Predictions of a model fitted to DFT (not simulated directly)

With ML-r2SCAN + spin-orbit coupling, we obtain for RbTlCl4 in #88 a conduction spin splitting coefficient α of 0.0000 eV Å.